Estimates from a network trained on simulations for real and hypothetical materials (not first-principles results):

Q: What does ML-r²SCAN give for Mo₇In in Cmmm?
A: The Drude plasma energy ħΩ_p is 4.28 eV.

Q: What does ML-r2SCAN+rVV10 with HSE06 band edges give for a Pd(001)/TiO2-terminated SrTiO₃(001) stack?
A: The Schottky barrier Φ_n is 0.77 eV.

Task: estimate the ML-HSE result for LiZn₄CdCo₁₄ in R3m.
Answer: estimated E_gap 0.00 eV

Q: What does ML-r²SCAN give for amorphous Al55Zn28In17 oxide (remark: a learned potential made the glass)?
A: The ε_s is 10.7.

Q: What does ML-r2SCAN+rVV10 give for 72HfO₂–15SrO–13SiO₂ glass (mol%) (remark: a learned potential made the glass)?
A: The gravimetric density is 7.71 g/cc.

Q: What does ML-r2SCAN on a learned potential's paths give for S vacancy migration in Sc₂S₃ in Fddd (ion charge: -2, path: the easiest)?
A: The migration energy barrier is 1.68 eV.

Q: What does ML-r²SCAN give for a dilute Pd solute in Au in Fm-3m?
A: The E_sol relative to the pure solute element is -0.25 eV.

Task: estimate the ML-r²SCAN result for a NiSi₂/InGaP₂(110) stack.
Answer: areal energy density of the interface 0.84 J/m²

Q: What does ML-r²SCAN give for Ge₂SiSb₃ in C2/m?
A: The static dielectric constant κ is 15.4.

Q: What does ML-r²SCAN give for Ti₂HgO in R3̄m?
A: The enthalpy of formation is -1.38 eV per atom.

Task: estimate the ML-r2SCAN+rVV10 result for AlICl₂ in C2/m.
Answer: effective mass of holes 2.23 m_e

Q: What does ML-r²SCAN give for Bi₁₆O₂₅ in P1?
A: The optical dielectric constant is 5.69.

Task: estimate the ML-HSE result for Rb₃Si₂Pb₁₈Au₁₂ in P4/nmm.
Answer: estimated E_gap 0.00 eV

Task: estimate the ML model of a dielectric-dependent hybrid + spin-orbit coupling result for the AgNbO₃/KNbO₃ heterojunction, pseudomorphic on BaHf₀.₂₅Ti₀.₇₅O₃(001) (remark: this method failed a lab check).
Answer: VBO (AgNbO₃ relative to KNbO₃) 0.55 eV

Task: estimate the ML-r2SCAN+rVV10 result for the (10-1) surface of HfSe3 in P21/m.
Answer: workfunction 5.20 eV

Q: What does ML-r2SCAN+rVV10 give for 55.8SiO₂–19P₂O₅–17Nb₂O₅–8.2PbO glass (mol%) (remark: a learned potential made the glass)?
A: The gravimetric density is 3.16 g/cc.